## Ta0.56Bi0.25Al0.11La0.08Ox glass
ML-r²SCAN+rVV10 results
remark: a learned potential made the glass
formation energy: -2.79 eV/atom

## Zr0.53Co0.33H0.07P0.07 glass (mass density 2.928 g cm⁻³)
ML-r²SCAN+rVV10 results
remark: a learned potential made the glass
formation energy: -0.13 eV/atom